Wherever a method is named below, the value is a machine-learned estimate of what it would give, not a calculation or measurement. Some random noise has been added.

This section concerns substitutional In on the Si site at the interface of Rh2Si (Co2Si type) on Si(111) (remark: an idealized interface), whose segregation energy (minimum dopant energy over interface sites minus its energy within the semiconductor) in ML-estimated r2SCAN is about -1.1 eV.
Property: interstitial trapping energy; system: one Li atom in an interstitial position held at the dopant-decorated vacancy Bi3V in Si (remark: all defects neutral); ML-estimated HSE06 value: 0.9 eV.
We report the ML-estimated r2SCAN best-site segregation energy (interface minus semiconductor interior) for the H interstitial located at the Si(111)/Sn boundary (remark: an idealized interface) as about -1.0 eV.
ML-estimated HSE06 puts the neutral-state binding energy for a single Al interstitial next to B on a host lattice site in Ge (Fd-3m) at 1.0 eV.
With ML-estimated HSE06, the neutral-pair binding energy for H substituting for Si in the first coordination shell of a single Cd atom replacing Si in SiGe, ordered as zinc blende (the real alloy is random) is about 1.4 eV.
ML-estimated HSE06 | the nearest-neighbour configuration of N on the P sublattice and one Ta atom in an interstitial position in GaP | neutral-state binding energy | 1.18 eV
Entry for one Pd atom in an interstitial position at the interface that Si(001) forms with Co (remark: an idealized interface): ML-estimated r2SCAN interfacial segregation energy = about -1.74 eV.
Estimated relaxed work of separation (impurity left on the energetically preferred surface) for the Ga(010)/molybdenum disilicide-type WSi2(001) interface with 3.2e14 F atoms per square centimetre (remark: this method has passed no lab check, and failed one on pairs that react) (ML-estimated r2SCAN+rVV10): 1.4 J/m2.
The defect-pair binding energy (all species neutral, positive for attraction) obtained with ML-estimated HSE06 for the Hf_i defect paired with an interstitial Ni atom at nearest-neighbour distance in BAs is 1.52 eV.
System: one Mn atom in an interstitial position where Y meets Si(110) (remark: an idealized interface); functional: ML-estimated r2SCAN; interface segregation energy (lowest-energy interface site minus semiconductor bulk site): -2.93 eV.
[ML-estimated r2SCAN] The interface segregation energy (referenced to the dopant inside the semiconductor, negative if the best interface site attracts it) for Sn on the Si sublattice at the interface of SiGe(001) with an overlayer of Sc (remark: an idealized interface) is about -0.43 eV.
When Sb(0001) in contact with bixbyite-type Sc2O3(110) across an interface containing Ti impurities at 1.0e15 cm⁻² (remark: this method failed a lab check: a work of adhesion's change between two substrates) is treated with ML-estimated r2SCAN+rVV10, the work of separation (relaxed separated slabs minus the joined interface, per unit area, with the impurity on its preferred side) is 0.6 J/m².
This section concerns the Ni interstitial and Ag on the Si sublattice side by side in 3C-SiC, whose defect binding energy (pair and separate parts all uncharged, positive means bound) in ML-estimated HSE06 is about 2.07 eV.
For a single Mn interstitial and a single Na atom replacing B on neighbouring sites in bulk hexagonal BN (remark: all defects neutral), ML-estimated HSE06 gives the defect-pair binding energy as 6.66 eV.
Property: relaxed separation work; system: HfO2(-111) (baddeleyite structure) covered first with S at 0.94 monolayer coverage and then with Pt(001) (remark: this method failed a lab check: a work of adhesion's change between two substrates); ML-estimated r2SCAN+rVV10 value: 0.4 J/m².
If ML-estimated HSE06 is used for the nearest-neighbour configuration of substitutional Li and Co on the Ge sublattice in germanium, the resulting binding energy (energy released when two neutral defects form a neutral pair) is about 1.21 eV.
ML-estimated r2SCAN segregation energy (dopant energy at the best interface site minus that inside the semiconductor) for the Pd_i defect where TaGe2 meets Si(110) (remark: an idealized interface): about -2.3 eV.
The interface segregation energy (lowest-energy interface site minus semiconductor bulk site) that ML-estimated r2SCAN assigns to an extra Hf atom between lattice sites located at the Ge(110)/Zr5Ge3 (Mn5Si3 type) boundary (remark: an idealized interface) is about -3.49 eV.
